Estimates, from a fitted model

compound | ML-estimated Debye temperature θ_D [K]
trigonal LaGeBr (P3̄m1) is 201
NdPRh is 275
ZrRh₂ is 330
LaBPt is 238
LuNi₂Ge₂ is 298
YNiAg₅ is 242
Cs₁₃Pb₃Cl₁₉ is 123
Nd₀.₁Y₀.₉ is 221
ZrRh₂In is 320
SnSbPt is 259
LaIr₉Si₄ is 310
Rh₁.₀₈Ge₀.₉₄In₀.₀₆ is 345
Ta₂As is 305
RuGeSe₃ is 229
Ba₀.₉₂Ni₄Sb₉.₃₈Sn₂.₆₂ is 253
Ca₀.₀₅Sr₀.₉₅Pd₃P is 220